Please note that all values here are machine-learned estimates of the indicated method's results, not actual calculations or measurements. Some random noise has been added.

The pair binding energy (energy of the isolated neutral defects minus that of the neutral pair) for the V_Ge defect in SiGe, ordered as zinc blende (the real alloy is random) after capturing interstitial S, according to ML-estimated HSE06, is 3.2 eV.
For an extra Au atom between lattice sites as a nearest neighbour of interstitial H in ZnO (P63mc), the binding energy (separated minus paired, all defects neutral) at the ML-estimated HSE06 level of theory is 1.61 eV.
Checked the ML-estimated r2SCAN dopant segregation energy (best interface site relative to the semiconductor interior, negative if the interface is preferred) for Se at a site normally held by Si in the interfacial region of Pt/Si(110) (remark: an idealized interface) and got -2.17 eV.
The predicted defect-defect binding energy for Sb on the N sublattice paired with a single Li interstitial at nearest-neighbour distance in GaN (P63mc) (remark: all defects neutral), using ML-estimated HSE06, is about 0.1 eV.
Q: What is the ML-estimated r2SCAN dopant segregation energy (positive if the dopant prefers the semiconductor interior to every interface site) for a single Bi atom replacing Si sitting between the IrSi film and the SiGe(001) surface (remark: an idealized interface)? A: -0.80 eV.
Method: ML-estimated r2SCAN; property: dopant segregation energy (best interface site relative to the semiconductor interior, negative if the interface is preferred); structure: S at an interstitial site at the buried interface of alpha-FeSi2-covered Si(001) (remark: an idealized interface); value: -2.4 eV.
The defect-pair binding energy (all species neutral, positive for attraction) obtained with ML-estimated HSE06 for a defect pair in SiGe, ordered as zinc blende (the real alloy is random) with an extra Mn atom between lattice sites next to Sn substituting for Si is about -0.1 eV.
The ML-estimated HSE06 number for the trapping energy (energy released when the neutral cluster binds one more neutral interstitial) of the complex formed when a single Ta interstitial joins a vacancy with four N on neighbouring lattice sites in Si (Fd-3m) is 0.6 eV.
For a system consisting of Si3N4(0001) (β-silicon nitride structure) covered first with a sheet density of 3.3e14 O atoms per cm² and then with Sn(100) (remark: not checked against measurements), the ML-estimated r2SCAN relaxed interfacial work of separation is about 0.4 J/m2.
The entry for LaB6(111) (calcium hexaboride structure) covered first with a sheet density of 9.4e14 O atoms per cm² and then with Ba(110) (remark: this method has passed no lab check, and failed one on pairs that react) records the ML-estimated r2SCAN+rVV10 relaxed work of separation (impurity left on the energetically preferred surface) as about 1.3 J/m².
[ML-estimated HSE06] The pair binding energy (neutral charge states, negative if unbound) for the first-neighbour pair formed by an added Zr atom on top of the layer and the Ti adatom in monolayer WSe2 is 2.10 eV.
